A fitted model's guesses for possibly hypothetical materials (not calculations)

YMn9Fe3Cl27 [Amm2, no. 38] by ML-r2SCAN → hole density of states mass 9 m_e
Fr5Dy2SeCl9 [Pnma] by ML-r2SCAN+rVV10 → Debye temperature of the mean phonon frequency 207 K